Source of all values: a machine-learned model estimating the named method's output, not calculations or measurements. Some random noise has been added.

Question: For the Br–Y complex (Br_{Si}–Y_{Si}) in diamond cubic Si, what is the pair binding energy (neutral defects, positive means attraction) in ML-predicted HSE06? Answer: 3.27 eV.
The predicted pair binding energy for neutral defects (energy cost of separating the pair) for a S interstitial defect neighboring an Au interstitial defect (S_i–Au_i) in zincblende Si0.5Ge0.5 (ordered mixed crystal), using ML-predicted HSE06, is about 0.8 eV.
Note that the ML-predicted HSE06 binding energy (positive if they attract) (between neutral defects) for a pair made of vanadium in an interstitial position and a substitutional vanadium atom in Ge is about 2.50 eV.
For a Cu–P defect pair (Cu_i–P_Ge) in diamond-cubic germanium, ML-predicted HSE06 gives the binding energy (positive if they attract) (between neutral defects) as 0.39 eV.
When a defect pair of a Ca-for-Si substitution and a S-for-Ge substitution (Ca_Si–S_Ge) in zinc-blende SiGe (ordered alloy structure) is treated with ML-predicted HSE06, the binding energy (positive if they attract) (between neutral defects) is 2.86 eV.
Q: What is the ML-predicted HSE06 total neutral-cluster binding energy for a single In4V defect in diamond-cubic Ge (Fd-3m)? A: 4.39 eV.
When an interstitial Mn atom attached to a vacancy decorated with two P on adjacent substitutional sites in Si (remark: all defects neutral) is treated with ML-predicted HSE06, the incremental interstitial binding energy is about 3.4 eV.
We report the ML-predicted HSE06 overall cluster binding energy (all species neutral, positive when more stable than the fully separated parts) for the dopant-decorated vacancy Ge3SV in silicon as 4.3 eV.
The ML-predicted HSE06 prediction for the total complex binding energy (summed formation energies of the neutral constituents minus that of the neutral cluster) of a vacancy whose nearest neighbours include two S and two Sb in diamond cubic Si (Fd-3m) is 8.7 eV.
In this work, the attachment energy (one extra neutral interstitial joining a neutral cluster, positive if bound) for a single Mo interstitial bound to a vacancy decorated with three Zn on adjacent substitutional sites in silicon at the ML-predicted HSE06 level is 2.2 eV.
We consider the Bi–S complex (Bi_{Si}–S_{Si}) in elemental silicon, for which the ML-predicted HSE06 binding energy (positive if they attract) (between neutral defects) is 1.5 eV.
For a system consisting of the N$_\text{Ge}$–N$_\text{Ge}$ center in zinc-blende Si$_{0.5}$Ge$_{0.5}$ (F$\bar{4}$3m, #216, ordered alloy structure), the ML-predicted HSE06 binding energy (positive if they attract) (between neutral defects) is about 1.2 eV.
The ML-predicted HSE06 number for the complex binding energy (energy released on pairing) for neutral defects of the W–Be complex (W<sub>i</sub>–Be<sub>Ge</sub>) in Ge (germanium) is 1.7 eV.
